At the ML-r2SCAN with HSE06 band edges level, Al on Ti's site in Pb3ZrTi2O9 (space group Cm) (remark: further charges may be stable) shows a (0/-) acceptor level above the valence band of 0.26 eV.
At the ML-DD-RSH-CAM level, a native N interstitial in Li2CeN2 (space group P-3m1) (remark: further charges may be stable) shows a (0/-) acceptor level above the valence band of 2.02 eV.
According to ML-r2SCAN+rVV10 with HSE06 band edges, a P substitutional on Se in Fr4Zr2(Ge2Se6)3 (space group P-1) (remark: further charges may be stable) has a (0/-) acceptor level above the valence band of 0.92 eV.
According to ML-HSE, a F substitutional on Se in WSe2 (space group P63/mmc) (remark: further charges may be stable) has a (0/-) acceptor level above the valence band of 1.43 eV.
According to ML-r2SCAN+rVV10 with HSE06 band edges, Mg on Ga's site in InGaSb2 (space group P-4m2) (remark: further charges may be stable) has a (0/-) acceptor level above the valence band of 0.02 eV.
According to ML-HSE, a C substitutional on O in BiCuO2 (space group P21/m) (remark: further charges may be stable) has a (0/-) acceptor level above the valence band of 0.92 eV.
At the ML-HSE level, a W substitutional on Nb in CoNbO4 (space group C2/m) (remark: further charges may be stable) shows a (0/-) acceptor level above the valence band of 3.34 eV.
According to ML-r2SCAN with HSE06 band edges, an As substitutional on Se in YCuSe2 (space group C2/m) (remark: further charges may be stable) has a (0/-) acceptor level above the valence band of 0.30 eV.
According to ML-r2SCAN with HSE06 band edges, antisite Sr on the Al sublattice in Na5Sr6Al3Ag6S16 (space group Cmmm) (remark: further charges may be stable) has a (0/-) acceptor level above the valence band of 0.54 eV.
According to ML-HSE, C on N's site in GaAlN2 (space group P3m1) (remark: further charges may be stable) has a (0/-) acceptor level above the valence band of 1.20 eV.
According to ML-HSE, a Sn substitutional on Cd in ordered CdSe0.75S0.25 (space group Pmn21) (remark: further charges may be stable) has a (0/-) acceptor level above the valence band of 2.09 eV.
At the ML-DD-RSH-CAM level, a Nb-site vacancy in Ag3NbTe2S2 (space group F-43m) (remark: further charges may be stable) shows a (0/-) acceptor level above the valence band of 1.08 eV.
At the ML-DD-RSH-CAM level, Np on Y's site in Rb2YNp3O12 (space group P-1) (remark: further charges may be stable) shows a (0/-) acceptor level above the valence band of 3.48 eV.
According to ML-r2SCAN+rVV10 with HSE06 band edges, a Lu substitutional on Sr in Ba3SrCa2Te6 (space group C2/m) (remark: further charges may be stable) has a (0/-) acceptor level above the valence band of 2.51 eV.
According to ML-r2SCAN with HSE06 band edges, a Co substitutional on W in W2O3(PO4)2 (space group Pnma) (remark: further charges may be stable) has a (0/-) acceptor level above the valence band of 1.78 eV.
At the ML-r2SCAN with HSE06 band edges level, Cl on O's site in LaV2O6(IO3) (space group Pbcm) (remark: further charges may be stable) shows a (0/-) acceptor level above the valence band of 2.94 eV.